BiAl0.25Y0.75O3/Sr0.5Pb0.5Zr0.25Hf0.75O3 on LaScO3(001) by an ML model of a dielectric-dependent hybrid+SOC (remark: this method failed a lab check) => band offset VBM(BiAl0.25Y0.75O3) − VBM(Sr0.5Pb0.5Zr0.25Hf0.75O3) 0.12 eV
K0.5Ag0.5SbO3/LaAl0.25Ga0.75O3 interface, pseudomorphic on BaSnO3(001) by an ML model of a dielectric-dependent hybrid+SOC (remark: this method failed a lab check) => band offset VBM(K0.5Ag0.5SbO3) − VBM(LaAl0.25Ga0.75O3) 0.30 eV
β-Al0.75In0.5Ga0.75O3/β-Al1.25Ga0.75O3 interface, pseudomorphic on β-Al0.5In0.5GaO3(001) by an ML model of a dielectric-dependent hybrid+SOC (remark: this method failed a lab check) => band offset VBM(β-Al0.75In0.5Ga0.75O3) − VBM(β-Al1.25Ga0.75O3) 0.23 eV
Ba0.5Sr0.5TiO3/Sr0.5Ca0.5Sn0.25Ti0.75O3 on BaSn0.25Ti0.75O3(001) by an ML model of a dielectric-dependent hybrid+SOC (remark: this method failed a lab check) => band offset VBM(Ba0.5Sr0.5TiO3) − VBM(Sr0.5Ca0.5Sn0.25Ti0.75O3) 0.36 eV
PbHf0.25Ti0.75O3/Sr0.5Pb0.5HfO3 on KTaO3(001) by an ML model of a dielectric-dependent hybrid+SOC (remark: this method failed a lab check) => band offset VBM(PbHf0.25Ti0.75O3) − VBM(Sr0.5Pb0.5HfO3) 0.12 eV
SrZrO3/LaAl0.5In0.5O3 interface, pseudomorphic on SrTiO3(001) by an ML model of a dielectric-dependent hybrid+SOC (remark: this method failed a lab check) => band offset VBM(SrZrO3) − VBM(LaAl0.5In0.5O3) -0.30 eV
K0.5Ag0.5Ta0.75Nb0.25O3/LaScO3 interface, pseudomorphic on LaLuO3(001) by an ML model of a dielectric-dependent hybrid+SOC (remark: this method failed a lab check) => band offset VBM(K0.5Ag0.5Ta0.75Nb0.25O3) − VBM(LaScO3) 0.40 eV
LaGa0.25In0.75O3/KNbO3 interface, pseudomorphic on CaZrO3(001) by an ML model of a dielectric-dependent hybrid+SOC (remark: this method failed a lab check) => band offset VBM(LaGa0.25In0.75O3) − VBM(KNbO3) 0.03 eV
CaHf0.25Sn0.75O3/SrSnO3 interface, pseudomorphic on LaInO3(001) by an ML model of a dielectric-dependent hybrid+SOC (remark: this method failed a lab check) => band offset VBM(CaHf0.25Sn0.75O3) − VBM(SrSnO3) -0.01 eV
PbHfO3/BiYO3 interface, pseudomorphic on PrScO3(001) by an ML model of a dielectric-dependent hybrid+SOC (remark: this method failed a lab check) => band offset VBM(PbHfO3) − VBM(BiYO3) -0.31 eV
β-Al0.75Ga1.25O3/β-In0.5Ga1.5O3 interface, pseudomorphic on β-Al0.5In0.25Ga1.25O3(−201) by an ML model of a dielectric-dependent hybrid+SOC (remark: this method failed a lab check) => band offset VBM(β-Al0.75Ga1.25O3) − VBM(β-In0.5Ga1.5O3) -0.36 eV
β-AlIn0.25Ga0.75O3/β-Al1.25In0.25Ga0.5O3 interface, pseudomorphic on β-Al0.25In0.25Ga1.5O3(010) by an ML model of a dielectric-dependent hybrid+SOC (remark: this method failed a lab check) => band offset VBM(β-AlIn0.25Ga0.75O3) − VBM(β-Al1.25In0.25Ga0.5O3) 0.06 eV
β-Al1.25In0.25Ga0.5O3/β-AlIn0.5Ga0.5O3 interface, pseudomorphic on β-AlIn0.25Ga0.75O3(001) by an ML model of a dielectric-dependent hybrid+SOC (remark: this method failed a lab check) => band offset VBM(β-Al1.25In0.25Ga0.5O3) − VBM(β-AlIn0.5Ga0.5O3) -0.28 eV
β-AlGaO3/β-In0.5Ga1.5O3 interface, pseudomorphic on β-Ga2O3(001) by an ML model of a dielectric-dependent hybrid+SOC (remark: this method failed a lab check) => band offset VBM(β-AlGaO3) − VBM(β-In0.5Ga1.5O3) -0.24 eV
CaSn0.5Ti0.5O3/PbHfO3 interface, pseudomorphic on SrZr0.5Ti0.5O3(001) by an ML model of a dielectric-dependent hybrid+SOC (remark: this method failed a lab check) => band offset VBM(CaSn0.5Ti0.5O3) − VBM(PbHfO3) -1.23 eV
PbZrO3/LaSc0.5Y0.5O3 interface, pseudomorphic on GdScO3(001) by an ML model of a dielectric-dependent hybrid+SOC (remark: this method failed a lab check) => band offset VBM(PbZrO3) − VBM(LaSc0.5Y0.5O3) 0.80 eV
β-Al1.5In0.5O3/β-Al0.75In0.25GaO3 interface, pseudomorphic on β-Al0.25In0.25Ga1.5O3(001) by an ML model of a dielectric-dependent hybrid+SOC (remark: this method failed a lab check) => band offset VBM(β-Al1.5In0.5O3) − VBM(β-Al0.75In0.25GaO3) -0.26 eV
β-Al0.5Ga1.5O3/β-Al0.75In0.25GaO3 interface, pseudomorphic on β-Al1.25Ga0.75O3(−201) by an ML model of a dielectric-dependent hybrid+SOC (remark: this method failed a lab check) => band offset VBM(β-Al0.5Ga1.5O3) − VBM(β-Al0.75In0.25GaO3) -0.15 eV
β-Al0.5In0.25Ga1.25O3/β-Al0.75Ga1.25O3 on β-Al1.5Ga0.5O3(001) by an ML model of a dielectric-dependent hybrid+SOC (remark: this method failed a lab check) => band offset VBM(β-Al0.5In0.25Ga1.25O3) − VBM(β-Al0.75Ga1.25O3) 0.20 eV
β-Al0.75In0.25GaO3/β-Al1.25In0.5Ga0.25O3 on β-Ga2O3(010) by an ML model of a dielectric-dependent hybrid+SOC (remark: this method failed a lab check) => band offset VBM(β-Al0.75In0.25GaO3) − VBM(β-Al1.25In0.5Ga0.25O3) 0.16 eV
β-Al0.5In0.5GaO3/β-AlIn0.5Ga0.5O3 interface, pseudomorphic on β-AlGaO3(001) by an ML model of a dielectric-dependent hybrid+SOC (remark: this method failed a lab check) => band offset VBM(β-Al0.5In0.5GaO3) − VBM(β-AlIn0.5Ga0.5O3) 0.20 eV
NaTa0.25Sb0.75O3/LaAlO3 interface, pseudomorphic on K0.5Ag0.5TaO3(001) by an ML model of a dielectric-dependent hybrid+SOC (remark: this method failed a lab check) => band offset VBM(NaTa0.25Sb0.75O3) − VBM(LaAlO3) -0.61 eV
β-Ga2O3/β-AlGaO3 interface, pseudomorphic on β-Al1.25In0.25Ga0.5O3(010) by an ML model of a dielectric-dependent hybrid+SOC (remark: this method failed a lab check) => band offset VBM(β-Ga2O3) − VBM(β-AlGaO3) 0.01 eV
BaHf0.5Sn0.5O3/La0.5Bi0.5InO3 interface, pseudomorphic on SrTiO3(001) by an ML model of a dielectric-dependent hybrid+SOC (remark: this method failed a lab check) => band offset VBM(BaHf0.5Sn0.5O3) − VBM(La0.5Bi0.5InO3) -1.32 eV
LaGa0.25Y0.75O3/SrHfO3 interface, pseudomorphic on PrScO3(001) by an ML model of a dielectric-dependent hybrid+SOC (remark: this method failed a lab check) => band offset VBM(LaGa0.25Y0.75O3) − VBM(SrHfO3) 0.52 eV
BiYO3/YLuO3 on Ba0.5Pb0.5Hf0.25Sn0.75O3(001) by an ML model of a dielectric-dependent hybrid+SOC (remark: this method failed a lab check) => band offset VBM(BiYO3) − VBM(YLuO3) 0.53 eV
LaAl0.75In0.25O3/LaScO3 on NaTaO3(001) by an ML model of a dielectric-dependent hybrid+SOC (remark: this method failed a lab check) => band offset VBM(LaAl0.75In0.25O3) − VBM(LaScO3) -0.17 eV
SrSnO3/Ba0.5Pb0.5TiO3 on SrSnO3(001) by an ML model of a dielectric-dependent hybrid+SOC (remark: this method failed a lab check) => band offset VBM(SrSnO3) − VBM(Ba0.5Pb0.5TiO3) -1.48 eV
SrSn0.25Ti0.75O3/La0.5Y0.5ScO3 interface, pseudomorphic on SrTiO3(001) by an ML model of a dielectric-dependent hybrid+SOC (remark: this method failed a lab check) => band offset VBM(SrSn0.25Ti0.75O3) − VBM(La0.5Y0.5ScO3) -0.05 eV
Sr0.5Ca0.5TiO3/KTaO3 on KTa0.5Nb0.5O3(001) by an ML model of a dielectric-dependent hybrid+SOC (remark: this method failed a lab check) => band offset VBM(Sr0.5Ca0.5TiO3) − VBM(KTaO3) 0.35 eV
KNbO3/LaGa0.25Sc0.75O3 interface, pseudomorphic on KTaO3(001) by an ML model of a dielectric-dependent hybrid+SOC (remark: this method failed a lab check) => band offset VBM(KNbO3) − VBM(LaGa0.25Sc0.75O3) 0.07 eV
CaSnO3/Ba0.5Ca0.5TiO3 interface, pseudomorphic on KTaO3(001) by an ML model of a dielectric-dependent hybrid+SOC (remark: this method failed a lab check) => band offset VBM(CaSnO3) − VBM(Ba0.5Ca0.5TiO3) -1.03 eV